Machine-learning estimates, not calculations

surrogate HSE06 run on diamond cubic Si [Fd-3m], Mg substituting for Si next to an extra, interstitial Mn atom finished: complex binding energy, Mg_Si(-1) + Mn_i(+2) → Mg_Si–Mn_i(+1) = 2.14 eV
ML-predicted HSE06 run on hexagonal GeO2, P_Ge-Cr_i complex finished: complex binding energy for total charge +1 = 0.77 eV
estimated HSE06 run on h-BN [P63/mmc], C on B's site next to interstitial Co (remark: shallow levels aren't counted) finished: transition level above valence band (+1/0) = 3.42 eV
surrogate HSE06 run on hexagonal La2O3, Zr at a La site paired with a Fe_i interstitial finished: binding energy for Zr_La(+1) + Fe_i(+1) → Zr_La–Fe_i(+2) = 0.31 eV
estimated HSE06 run on fluorite CaF2, hafnium at a calcium site next to strontium on the calcium site (remark: shallow levels aren't counted) finished: +1/0 ionization level above the VBM = 7.9 eV
ML-predicted HSE06 run on β-Ga2O3 [C2/m], nearest-neighbour configuration of interstitial Li and one F atom in place of a host O atom finished: binding energy (positive if they attract) (F_O(+1) + Li_i(+1) → F_O–Li_i(+2)) = -0.39 eV
estimated HSE06 run on monoclinic HfO2 [P21/c], Cu_i defect immediately neighbouring Fe on the Hf sublattice finished: binding energy associated with Fe_Hf(+1) + Cu_i(+2) → Fe_Hf–Cu_i(+3) = 0.29 eV
ML-predicted HSE06 run on zinc-blende GaAs [F-43m], single Li atom replacing Ga with substitutional Ca on the Ga site as its nearest neighbour (remark: shallow levels aren't counted) finished: 0/-1 charge-state transition energy above the VBM = 0.14 eV
ML-estimated r2SCAN run on rutile TiO2, mobile interstitial Mo with charge +2 finished: migration barrier = 1.62 eV
estimated HSE06 run on Hf0.5Zr0.5O2 in hafnia's polar orthorhombic form, with Hf and Zr in alternate (001) planes, vacancy left by a missing Hf atom adjacent to substitutional N on the O site finished: binding energy of the pair in charge state +3 = 5.52 eV
ML-r2SCAN run on wurtzite GaN, As(i) with charge +1 finished: diffusion barrier = 0.93 eV
ML-predicted HSE06 run on GaP [F-43m], interstitial Zr, q = +4, zinc-blende finished: migration enthalpy = 2.39 eV
surrogate HSE06 run on 4H-SiC, one Al atom in place of a host Si atom as a nearest neighbour of Mg at a site normally held by C finished: pair binding energy (Al_Si(-1) + Mg_C(-2) → Al_Si–Mg_C(-3)) = -1.49 eV
surrogate HSE06 run on bixbyite Y2O3, Hf atom occupying an Y site paired with a Ni_i interstitial finished: energy lowering upon pairing, Hf_Y(+1) + Ni_i(+1) → Hf_Y–Ni_i(+2) = -0.15 eV
surrogate HSE06 run on In0.5Ga0.5As, with In and Ga in alternate (001) planes (the real alloy is mostly random), Ba on Ga's site next to interstitial Li (remark: shallow levels aren't counted) finished: transition level above valence band (+1/0) = 0.02 eV
estimated HSE06 run on alpha-Al2O3, Be substituting for Al paired with a Cu_Al substitution (remark: shallow levels aren't counted) finished: ε(-2/-3) referenced to the valence band edge = 4.55 eV
surrogate r2SCAN run on zinc-blende InP, mobile interstitial Ge [0] finished: migration barrier = 0.83 eV
surrogate HSE06 run on β-Si3N4, germanium atom occupying a silicon site paired with yttrium substituting for silicon (remark: shallow levels aren't counted) finished: transition level below conduction band (+1/0) = 5.55 eV
estimated HSE06 run on zinc-blende ZnS, one Mg atom in place of a host Zn atom next to an interstitial Na atom finished: neutral binding energy = 0.07 eV
estimated HSE06 run on 2H-MoS2 [P63/mmc], C-on-S substitution paired with substitutional Li on the Mo site at nearest-neighbour distance finished: defect-pair binding energy for C_S(0) + Li_Mo(0) + h⁺ → C_S–Li_Mo(+1) = 1.93 eV
ML-HSE06 run on monoclinic ZrO2, S on O's site next to Sn on Zr's site finished: binding energy (positive if they attract) (Fermi level at the conduction band's bottom) = 0.42 eV
ML-r2SCAN run on YOF [R-3m], Pd interstitial [+2], rhombohedral finished: energy barrier for diffusion (excluding formation) = 2.03 eV
ML-predicted HSE06 run on wurtzite ZnO, Li atom at an interstitial site beside a Si_Zn substitution finished: binding energy at E_F = mid-gap = -1.03 eV
surrogate HSE06 run on periclase (MgO), nearest-neighbor pair of substitutional Ti on the Mg sublattice and Cu in place of one Mg atom (remark: shallow levels aren't counted) finished: 0/-1 charge-state transition energy above the VBM = 5.4 eV
surrogate HSE06 run on zinc-blende ZnSe, Sr_Zn substitutional defect immediately neighbouring Si at a site normally held by Zn (remark: shallow levels aren't counted) finished: +2/0 ionization level above the VBM = 1.99 eV
estimated HSE06 run on C [Fd-3m], interstitial H next to interstitial K (remark: shallow levels aren't counted) finished: thermodynamic +2/+1 level above the valence band = 0.53 eV
ML-predicted r2SCAN run on Rh [Fm-3m], interstitially diffusing F, fcc finished: migration barrier = 0.66 eV
surrogate HSE06 run on germanium, nearest-neighbor pair of a Co interstitial and Se substituting for Ge finished: association energy for Se_Ge(+2) + Co_i(+1) + e⁻ → Se_Ge–Co_i(+2) = -0.29 eV
ML-predicted HSE06 run on crystalline InGaZnO4, with Ga and Zn ordered in rows, substitutional Si on the O site in the first coordination shell of Ti occupying one Ga site finished: charge-neutral pair binding energy = 1.12 eV
ML-HSE06 run on rutile SnO2, nearest-neighbor pair of a vacancy on the Sn site and Sr in place of one Sn atom (remark: shallow levels aren't counted) finished: ε(-1/-2) − E_V = 1.77 eV
estimated HSE06 run on bixbyite In2O3, C in place of one O atom beside C on the In site finished: equilibrium binding energy at mid-gap = 1.88 eV
surrogate HSE06 run on orthorhombic Si2N2O, Mn_i defect as a nearest neighbour of a single B atom replacing Si finished: charge-conserving binding energy for B_Si(-1) + Mn_i(0) → B_Si–Mn_i(-1) = 0.48 eV